Surrogate-model predictions

1. zinc telluride (111)B covered by chromium antimonide (0001): ML-estimated r²SCAN+rVV10 (remark: this method failed a lab check: work of separation) work of separation 1.07 J/m²
2. beryllium fluoride (01-11) covered by lanthanum bismuthide (100): ML-estimated r²SCAN+rVV10 (remark: this method failed a lab check: work of separation) work of separation 0.72 J/m²
3. lanthanum antimonide (100) covered by hexagonal lanthanum (0001): ML-estimated r²SCAN+rVV10 work of separation 1.47 J/m²
4. Fm-3m Au(100) on R-3m LiRhO2(10-14): ML-estimated r²SCAN+rVV10 (remark: this method failed a lab check: work of separation) work of separation 1.47 J/m²
5. germanium (110) covered by tantalum(V) nitride (110): ML-estimated r²SCAN+rVV10 work of separation 1.19 J/m²
6. P4/mmm TiAlN2(001) [rock salt (100)] on I41/amd Mo2N(001): ML-estimated r²SCAN+rVV10 work of separation 4.7 J/m²
7. lanthanum tristannide (100) covered by Nb2Se3 (10-1): ML-estimated r²SCAN+rVV10 work of separation 1.19 J/m²
8. Pt3Si (11-1) covered by copper dialuminide (110): ML-estimated r²SCAN+rVV10 work of separation 3.75 J/m²
9. cobalt monosilicide (110) covered by titanium (10-10): ML-estimated r²SCAN+rVV10 work of separation 4.4 J/m²
10. film of calcium (111) on Y-terminated aluminium diboride-type yttrium diboride (11−21): ML-estimated r²SCAN+rVV10 (remark: this method has passed no lab check, and failed one on pairs that react) work of separation 1.29 J/m²
11. zirconium diboride (10-11) covered by Ta2GaC (0001): ML-estimated r²SCAN+rVV10 work of separation 4.51 J/m²
12. barium peroxide (110) covered by BaPd (010): ML-estimated r²SCAN+rVV10 (remark: this method failed a lab check: work of separation) work of separation 0.49 J/m²
13. TiGa3 (001) covered by titanium (10-11): ML-estimated r²SCAN+rVV10 work of separation 4.07 J/m²
14. Fm-3m TiC(100) on P4/mmm FePt(001): ML-estimated r²SCAN+rVV10 work of separation 3.66 J/m²
15. MgMoN2 (0001) covered by copper gallium diselenide (103): ML-estimated r²SCAN+rVV10 work of separation 1.73 J/m²
16. Sr3P4 (100) covered by cobalt disilicide (110): ML-estimated r²SCAN+rVV10 (remark: this method failed a lab check: work of separation) work of separation 1.61 J/m²
17. lithium zinc phosphide (110) covered by thallium iodide (001): ML-estimated r²SCAN+rVV10 work of separation 0.58 J/m²
18. AlInAs2 (112) [zincblende (110)] covered by protactinium (110): ML-estimated r²SCAN+rVV10 (remark: this method failed a lab check: work of separation) work of separation 2.15 J/m²